Learned estimates of DFT results for real and hypothetical materials

At the ML-r2SCAN+U level, BaCr(AlO4)2 [C2/m, monoclinic] (remark: without LO-TO splitting) shows a highest optical phonon frequency at Γ of 995 1/cm.
According to ML-r²SCAN, GaBN2 [P21, monoclinic] (remark: without LO-TO splitting) has a highest optical phonon frequency at Γ of 1409 1/cm.
According to ML-r²SCAN, LiLaP4O12 [C2/c, monoclinic] (remark: without LO-TO splitting) has a highest optical phonon frequency at Γ of 1317 1/cm.
According to ML-r2SCAN+U, Ni(CH3O2N2)2·2H2O [C2/c, monoclinic] (remark: without LO-TO splitting) has a highest optical phonon frequency at Γ of 3553 1/cm.
At the ML-r²SCAN level, Li3GdI6 [C2/m, monoclinic] (remark: without LO-TO splitting) shows a highest optical phonon frequency at Γ of 241 1/cm.
According to ML-r2SCAN+rVV10, CaSn2S5 [Pmmn] (remark: without LO-TO splitting) has a highest optical phonon frequency at Γ of 392 1/cm.
At the ML-r²SCAN level, Ti3Ni3O [Fd-3m] (remark: without LO-TO splitting) shows a highest optical phonon frequency at Γ of 519 1/cm.
At the ML-r²SCAN level, Ag3VS4 [Pmn21, orthorhombic] (remark: without LO-TO splitting) shows a highest optical phonon frequency at Γ of 440 1/cm.